1. SnC3 [P-4m2], point defect Va_{Sn}[0], Sn-rich: ML-r2SCAN defect formation energy 1.28 eV